Estimates for ideal, clean interfaces

rhombohedral Ti8C5 (01-12)/orthorhombic RuAs2 (101) interface / surrogate r2SCAN+rVV10 (remark: this method failed a lab check: work of separation) / work of separation 3.42 J/m²